{"compound": "cubic iridium", "space_group": "#225", "system": "dilute-limit Te incorporation", "method": "ML-r2SCAN meta-GGA", "solution energy referenced to the solute's elemental chemical potential [eV]": 2.58}
{"compound": "beta-cobalt", "system": "dilute-limit Pt incorporation", "method": "ML-r2SCAN meta-GGA", "solution energy referenced to the solute's elemental chemical potential [eV]": -0.08}
{"compound": "cubic manganese metal", "space_group": "#223", "system": "dilute-limit Pb incorporation", "method": "ML-r2SCAN meta-GGA", "solution energy referenced to the solute's elemental chemical potential [eV]": 0.93}
{"compound": "hexagonal hafnium", "space_group": "#194", "system": "dilute-limit W incorporation", "method": "ML-r2SCAN meta-GGA", "solution energy referenced to the solute's elemental chemical potential [eV]": 1.38}